Surrogate-model predictions

film of cubic CoSi(110) on cubic Cs2SnCl6(100)
functional: ML-predicted r2SCAN+rVV10
remark: this method failed a lab check: work of separation
interfacial work of separation: 0.2 J m-2

In(101) coating on B-terminated aluminium diboride-structured HfB2(0001)
functional: ML-predicted r2SCAN+rVV10
remark: this method has passed no lab check, and failed one on pairs that react
interfacial work of separation: 2.3 J m-2

film of tetragonal MnIr(112) on trigonal Ti3O(10-11)
functional: ML-predicted r2SCAN+rVV10
interfacial work of separation: 4.5 J m-2

film of cubic BaNbO3(110) on orthorhombic Sc2S3(001)
functional: ML-predicted r2SCAN+rVV10
remark: this method failed a lab check: work of separation
interfacial work of separation: 1.2 J m-2

film of tetragonal TaO2(100) on fcc Al(110)
functional: ML-predicted r2SCAN+rVV10
interfacial work of separation: 1.6 J m-2

film of orthorhombic CuTe(001) on cubic SrMg(100)
functional: ML-predicted r2SCAN+rVV10
interfacial work of separation: 1.6 J m-2

CuZn(110) coating on anti-CdI2-structured Nb2C(0001)
functional: ML-predicted r2SCAN+rVV10
remark: this method has passed no lab check, and failed one on pairs that react
interfacial work of separation: 3.9 J m-2

Pnma SrNbO3(100) on Pm-3m ScPd3(110)
functional: ML-predicted r2SCAN+rVV10
interfacial work of separation: 2.8 J m-2

film of tetragonal TiAl3(101) on trigonal InSiTe3(0001)
functional: ML-predicted r2SCAN+rVV10
remark: this method failed a lab check: work of separation
interfacial work of separation: 1.4 J m-2

film of cubic LaSb(100) on CaFe2O4-type SrIn2O4(001)
functional: ML-predicted r2SCAN+rVV10
remark: this method failed a lab check: work of separation
interfacial work of separation: 1.1 J m-2

film of hexagonal Ti(10-11) on fcc Au(111)
functional: ML-predicted r2SCAN+rVV10
interfacial work of separation: 4.2 J m-2

film of perovskite PrScO3(100) on perovskite CaSnO3(001)
functional: ML-predicted r2SCAN+rVV10
interfacial work of separation: 2.9 J m-2

film of hexagonal Tc(10-10) on tetragonal TiH2(101)
functional: ML-predicted r2SCAN+rVV10
interfacial work of separation: 3.6 J m-2

film of monoclinic MoO2(10-1) on hexagonal YB2(11-20)
functional: ML-predicted r2SCAN+rVV10
interfacial work of separation: 2.6 J m-2

film of cubic LaMg(100) on hexagonal LiPd(10-10)
functional: ML-predicted r2SCAN+rVV10
interfacial work of separation: 2.8 J m-2

La(111) coating on scheelite-structured LiYF4(101)
functional: ML-predicted r2SCAN+rVV10
remark: this method failed a lab check: a work of adhesion's change between two substrates
interfacial work of separation: 0.7 J m-2

film of fcc Rh(100) on cubic V3Sb(100)
functional: ML-predicted r2SCAN+rVV10
interfacial work of separation: 5.2 J m-2

R-3 CaMgC2O6(10-14) on R-3c ScBO3(10-14)
functional: ML-predicted r2SCAN+rVV10
interfacial work of separation: 1.7 J m-2

Cmcm ZrGe2(010) on Fm-3m ZrB12(111)
functional: ML-predicted r2SCAN+rVV10
interfacial work of separation: 4.1 J m-2

film of fcc Pt(111) on γ-AgI(111)B
functional: ML-predicted r2SCAN+rVV10
remark: this method failed a lab check: work of separation
interfacial work of separation: 1.1 J m-2

film of cubic YPd3(110) on cubic KMgF3(100)
functional: ML-predicted r2SCAN+rVV10
remark: this method failed a lab check: work of separation
interfacial work of separation: 1 J m-2

film of L10 MnPt(101) on hexagonal SrIn2P2(0001)
functional: ML-predicted r2SCAN+rVV10
remark: this method failed a lab check: work of separation
interfacial work of separation: 2.1 J m-2

film of cubic RbCl(100) on cubic ScN(100)
functional: ML-predicted r2SCAN+rVV10
interfacial work of separation: 0.4 J m-2

film of tetragonal RuIn3(101) on perovskite KMgH3(110)
functional: ML-predicted r2SCAN+rVV10
interfacial work of separation: 1.2 J m-2

TiN(001) on Ta2Si(101) (CuAl2 structure)
functional: ML-predicted r2SCAN+rVV10
remark: this method has passed no lab check, and failed one on pairs that react
interfacial work of separation: 3 J m-2

film of monoclinic TiO(20-1) on cubic NiAl(110)
functional: ML-predicted r2SCAN+rVV10
interfacial work of separation: 2.4 J m-2

film of hexagonal Ti5Si3(10-10) on tetragonal CrO2(110)
functional: ML-predicted r2SCAN+rVV10
interfacial work of separation: 4.8 J m-2

I41/amd GdVO4(110) on P63mc GaN(10-10)
functional: ML-predicted r2SCAN+rVV10
interfacial work of separation: 1.1 J m-2

Sr(001) on YSi(111) (CrB structure)
functional: ML-predicted r2SCAN+rVV10
remark: this method has passed no lab check, and failed one on pairs that react
interfacial work of separation: 1.1 J m-2

Pnma CoB(001) on Pnma Pt2Ge3(100)
functional: ML-predicted r2SCAN+rVV10
interfacial work of separation: 3.4 J m-2

film of hexagonal NbN(10-10) on hexagonal PrBr3(10-11)
functional: ML-predicted r2SCAN+rVV10
remark: this method failed a lab check: work of separation
interfacial work of separation: 0.3 J m-2

P-6m2 TaN(10-11) on Pm-3m LaPb3(110)
functional: ML-predicted r2SCAN+rVV10
interfacial work of separation: 2.3 J m-2